Output of a DFT surrogate (not simulated directly).

| Formula | Symmetry | System | Functional | Solution energy relative to the elemental solute [eV] |
|---|---|---|---|---|
| Ti | P63/mmc | dilute Ta solute | ML-r2SCAN | 0.33 |